* HfRu3Ir [Pm-3m], (111) surface: ML-DFT (r2SCAN) electron work function 4.75 eV
* SrLuAl3BiO9 [P21], Si on Al's site: ML-hybrid DFT (HSE06) (remark: further charges may be stable) transition level ε(0/+) measured from the VBM 1.77 eV
* tetragonal C8H9CuF8O4Sb [P4/nmm]: ML-r2SCAN+rVV10 hole effective mass 10.1 m_e
* Na4HgIn(VO4)3 [R3c]: ML-hybrid DFT (HSE06) static k value 10.5